Estimates, from a fitted model

# ML-estimated band gap [electron volts]; ML-estimated thermal conductivity [W/(m K)]; ML-estimated ε_0; ML-estimated compression modulus [gigapascals]
Bi0.25Y0.75PO4 (space group I41/amd) is 5.2, 2.98, 12, 110
KCsGeSe4 is 2.1, 0.61, 8, 14
Tl4SnI6 is 2.1, 0.277, 31, 17
Pb0.2Sn0.7Se0.3Te0.8 is 0.21, 0.60, 130, 40
K3SbSe2.88S0.12 is 2.1, 0.72, 8, 16
KCdAsS4 is 2.6, 1.15, 9, 21
Rb3In1.2As0.8Br9 is 2.5, 0.335, 10, 14
CoZn0.85Mn0.15Mo3O8 is 1.4, 4.71, 13, 170
Sr2Gd0.6Y0.4NbO6 is 4.1, 1.98, 31, 140
Ba2CaSO6 is 5.2, 2.66, 14, 110
Sr2As0.88Bi1.12Se5 is 1.1, 0.53, 44, 40
Mn(ClO3)2 (space group P21) is 3.5, 2.64, 5.6, 14
ScCuTe6P2 is 0.73, 1.97, 15, 28
HfCuN2 is 1.5, 10.4, 26, 190
Cu2NCl is 2.0, 2.27, 8, 47